Compound; Space group; System; Functional; Ionization potential (IP) [eV]
CaBeC2N4; R3; (01-12) surface plane; ML-r²SCAN+rVV10; 5.45
WO3; Pnma; (010) surface; ML-r²SCAN; 8.47
NaFeHfO4; Pmc21; (010) surface; ML-r²SCAN; 5.61
magnesium bismuth selenide (MgBi4Se7); P2_1; (20-1) surface plane; ML-r²SCAN; 5.38
MnTi2Cu3VO6·2H2O; P2_1/c; (010) surface plane; ML-r²SCAN+U+rVV10; 4.11
bismuth zinc tin oxide (Bi2ZnSnO6); P2_1/c; (010) surface plane; ML-r²SCAN+rVV10; 5.97
cesium palladium silver iodide (Cs2PdAgI5); P4/mmm; (102) surface plane; ML-r²SCAN; 5.40
magnesium platinum oxide (MgPtO3); C2/m; (001) surface plane; ML-r²SCAN+rVV10; 5.83